La$_3$Ga$_2$Sc$_3$ (space group Cmcm, orthorhombic) by ML-r²SCAN → interband ε$_2$ at 5 eV 6.17
Sr$_2$ZrPt$_4$Al$_3$ (space group P-4m2, tetragonal) by ML-r²SCAN → K/μ 3.67
Ti$_{10}$CuSn$_6$ (space group P-31m, trigonal) by ML-r²SCAN → max. atomic-sphere spin moment m$_s$ 0.63 μ_B
Mg$_2$PdO$_4$ (space group P6$_3$cm, hexagonal) by ML-r²SCAN shifted to the HSE06 gap → index of refraction along c at a wavelength of 589 nm 2.32
Sb$_2$O$_2$(TeO$_3$) (space group Aem2, orthorhombic), As$_\text{Te}$ defect, in the growth limit that most favours this defect by ML-r²SCAN+rVV10 with HSE06 band edges (remark: further charges may be stable) → E$_f$(q = +1, E$_F$ = E$_{VBM}$) 0.25 eV
YZr$_2$Al$_7$Ga$_4$ (space group P4/nmm, tetragonal) by ML-r²SCAN → reflectance at 550 nm 57.5 %
KMnPO$_4$ (space group Cmcm, orthorhombic) by ML-r²SCAN+U → density ρ 3.36 g/cm^3
C38H8F20V2As2O8 (space group P-1) by ML-r²SCAN+rVV10 shifted to the HSE06 gap → coefficient of direct absorption for 589 nm light 0.0 per μm
K$_2$LiScCl$_6$ (space group P2, monoclinic) by ML-r²SCAN+rVV10 → Debye velocity 2.57 km/s
Ca$_2$PdAu$_3$In$_4$ (space group Fmm2, orthorhombic) by ML-r²SCAN → real part of the relative permittivity at 633 nm -13.7
Zr$_2$(SO$_4$)$_3$ (space group P-1, triclinic) by ML-r²SCAN → C$_{33}$ 68 GPa
Zr$_2$Rh$_3$Al (space group P-3m1, trigonal) by ML-r²SCAN → product of bulk resistivity and mean free path (ρ$_{0λ}$) along the optimal axis 13.9 ×10⁻¹⁶ Ω m²
LaO$_2$ (space group C2/c, monoclinic) by ML-r²SCAN+SOC → conduction-band spin splitting Δ$_c$ 0.0 meV
ZrGeO$_4$(010) (space group P2/c, monoclinic), from the bulk band edges by ML-r²SCAN → electron affinity (EA) 3.65 eV
Cu$_2$GeAu$_2$Ta$_2$ (space group C2/m, monoclinic) by ML-r²SCAN → interband ε$_2$ at 3 eV 15.4
ZrTi$_7$Zn$_8$Ni$_{16}$Bi$_{16}$ (space group P2$_1$, monoclinic) by ML-r²SCAN → max. phonon frequency 269 cm-1